A machine-learned model estimated all of the following values to approximate the stated functional; they are not calculations or measurements. Some random noise has been added.

The interface segregation energy obtained with surrogate r2SCAN meta-GGA for the Ni₃Sn₄/Si(001) interface with As on the Si sublattice (remark: an idealized interface) is -0.8 eV.
System: the Mo₃Ge (A15)/Si(111) interface with Te substituting for Si (remark: an idealized interface); functional: surrogate r2SCAN meta-GGA; segregation energy (final minus initial energy as the dopant leaves the semiconductor interior for the best interface site): -1.4 eV.
This section concerns B on the Si sublattice sitting between the Nb film and the SiGe(110) surface (remark: an idealized interface), whose energy of segregation (dopant at the optimal interface site minus dopant in the semiconductor) in surrogate r2SCAN meta-GGA is -0.4 eV.
According to surrogate r2SCAN meta-GGA, the segregation energy (minimum dopant energy over interface sites minus its energy within the semiconductor) for the SrSi/Ge(001) interface with an extra Mn atom between lattice sites (remark: an idealized interface) equals about -2.7 eV.
Q: What is the surrogate r2SCAN meta-GGA best-site segregation energy (interface minus semiconductor interior) for an extra Cl atom between lattice sites at the Si(111) face beneath a layer of Y₂In (relaxed from COD 1539401) (remark: an idealized interface)? A: about -4.1 eV.
Density functional theory with surrogate r2SCAN meta-GGA puts the best-site segregation energy (interface minus semiconductor interior) for the S-on-Si substitution in the interfacial region of PdGa₅ (relaxed from COD 1522867)/Si(110) (remark: an idealized interface) at -2.6 eV.
For P on the Si sublattice at the SiGe(110) face beneath a layer of La (remark: an idealized interface), surrogate r2SCAN meta-GGA gives the minimum segregation energy (interface minus semiconductor interior, at the most favourable site) as -1.5 eV.
Density functional theory with surrogate r2SCAN meta-GGA puts the segregation energy for an interface between LaSe (relaxed from COD 1539378) and Si(111) containing an extra Pd atom between lattice sites (remark: an idealized interface) at -1.0 eV.
This section concerns IrSi on SiGe(110) with one N atom in place of a host Si atom at the interface (remark: an idealized interface), whose best-site segregation energy (interface minus semiconductor interior) in surrogate r2SCAN meta-GGA is about -1.95 eV.
Surrogate r2SCAN meta-GGA segregation energy (minimum dopant energy over interface sites minus its energy within the semiconductor) for an interface between RhGe and Ge(001) containing the W_i defect (remark: an idealized interface): -3.2 eV.
Within the surrogate r2SCAN meta-GGA approximation, the segregation energy (negative when the best interface site is more stable than a site inside the semiconductor) for the Ge_Si substitutional defect at the HfRh₃ (relaxed from COD 1537856)/Si(111) interface (remark: an idealized interface) takes the value -0.4 eV.
Evaluating the segregation energy for one Zr atom in an interstitial position at the plane of contact between Zr₅Ge₃ (Mn5Si3 type) and Si(111) (remark: an idealized interface) with surrogate r2SCAN meta-GGA gives -2.8 eV.
With exchange and correlation described by surrogate r2SCAN meta-GGA, the segregation energy per atom (most stable interface position minus a position inside the semiconductor) for the N interstitial sitting between the ScNi₂Ga film and the Si(001) surface (remark: an idealized interface) is -1.69 eV.
If surrogate r2SCAN meta-GGA is used for one S atom in place of a host Ge atom at the buried interface of GdSi-covered Ge(110) (remark: an idealized interface), the resulting segregation energy (final minus initial energy as the dopant leaves the semiconductor interior for the best interface site) is -5.26 eV.
